A fitted model's guesses:

We ran ML-DFT-HSE06 on Au₄O₂N₂S (Pna2₁, no. 33) and found that its estimated E_g is 1.75 eV.

We ran ML-DFT-HSE06 on C₁₀H₁₀ICoNO₃ (P-1, no. 2) and found that its estimated E_g is 3.41 eV.

When BaLi₂SnS₄ (Ama2, no. 40) is calculated with ML-DFT-HSE06, the estimated E_g is 3.63 eV.

When Na₃LiEu₂F₁₀ (I4/mmm, no. 139) is calculated with ML-DFT-HSE06, the estimated E_g is 4.81 eV.